Estimates, from a fitted model

# ML-estimated band gap [eV]; ML-estimated heat of formation [eV/atom]; ML-estimated incompressibility [GPa]; ML-estimated high-frequency permittivity
Ag3NbS3.8Se0.2 = 2.33 -0.52 27 5.1
AuInSe2 = 0.87 -0.35 46 8.7
TlLaCr4Se8 = 0.68 -0.95 67 10.6
Sr2ZnO2Ni2S2 = 1.25 -1.71 79 6.5
S0.1Te1.9P2O9 = 4.29 -1.83 55 3.63
MgAlGeH = 0.94 -0.19 51 12.3
Ge2Pd3Br20 = 1.58 -0.44 11 5.1
Sm1.8Ho0.2Pd2O7 = 1.44 -2.12 190 7.1
K2CoSe2 = 2.01 -1.01 23 3.93
YAgS2 = 2.59 -1.57 61 6.1
Sr7SnGe3S8Se6 = 2.40 -1.53 40 5.4
Ca2Ge6.3Si0.7O16 = 5.23 -2.35 120 3.07
cubic Ga0.14In0.86P (F-43m) = 1.54 -0.37 71 9.3
Sr1.764H2.529I0.97Br0.03 = 3.26 -1.05 30 4.33
Si0.1Ge0.9Se = 1.28 -0.29 33 11.6
HfTl4FeS5 = 1.21 -0.79 32 7.8
Ga0.1In1.9Na2S6Si = 3.32 -1.02 26 4.25
Zn0.96Rh0.04Se = 2.52 -0.82 63 6.1
K2NaTaSe4 = 2.55 -1.22 16 4.20
LuAl3As4 = 1.70 -0.76 69 8.8
Cu0.24Ag0.76InTe2 (I-42d) = 0.92 -0.30 37 9.1
CsK3Sn3S8 = 2.66 -1.00 18 4.23
Cu2BiP0.9V0.1O6 = 2.29 -1.59 71 4.13
Sr11P6S10 = 1.90 -1.78 46 5.7